Surrogate-model predictions

formula	space group	case	functional	remark	result
hexagonal La2O3	P-3m1	Fe on La's site next to interstitial Fe	estimated HSE06	shallow levels aren't counted	transition level ε(+4/+3) measured from the VBM 0.74 eV
c-silicon	-	Mg–As defect pair (Mg_Si–As_Si)	estimated HSE06	shallow levels aren't counted	transition level ε(0/-1) measured from the VBM 0.33 eV
ZnTe	F-43m	P on Te's site next to S on Te's site	ML-estimated HSE06	-	Eb for P_Te (q = -1) + S_Te (q = 0) ⇌ (P_Te–S_Te) (q = -1) (> 0 is attractive) 0.07 eV
yttrium oxyfluoride	R-3m	interstitial Se (Se_i) diffusion, rhombohedral, 2+ charge state	estimated r2SCAN	-	migration barrier 1.51 eV
CdTe	F-43m	Ru migration by the interstitial mechanism, zinc-blende, charge +1	estimated HSE06	-	migration barrier 0.7 eV
monoclinic HfO2	P21/c	Te on O's site next to a vacancy of Hf	ML-predicted HSE06	-	Eb for Te_O (q = +4) + Va_Hf (q = 0) ⇌ (Te_O–Va_Hf) (q = +4) (> 0 is attractive) 8.21 eV
AlN	P63mc	K migration by the vacancy mechanism, wurtzite, on Al's site, paired with a vacancy of Al, charge -5	ML-estimated r2SCAN	-	migration barrier 2.76 eV
ZB gallium arsenide	-	Si–Al defect pair (Si_As–Al_Ga)	ML-estimated HSE06	-	Eb for Al_Ga (q = 0) + Si_As (q = -1) ⇌ (Al_Ga–Si_As) (q = -1) (> 0 is attractive) -0.1 eV
Ga2O3	C2/m	As migration by the interstitial mechanism, β-phase, charge -1	surrogate HSE06	-	migration barrier 0.72 eV
molybdenum disulfide	P6_3/mmc	interstitial W (W_i) diffusion, bulk 2H, 1+ charge state	ML-estimated HSE06	-	migration barrier 1.39 eV
beta-silicon nitride	-	O–vacancy defect pair (O_i–Va_N)	surrogate HSE06	-	Eb for neutral pair from neutral constituents (> 0 is attractive) 3.62 eV
α-Al2O3	R-3c	Li on Al's site next to Mg on Al's site	estimated HSE06	-	Eb for Li_Al (q = +1) + Mg_Al (q = +1) ⇌ (Li_Al–Mg_Al) (q = +2) (> 0 is attractive) 0.56 eV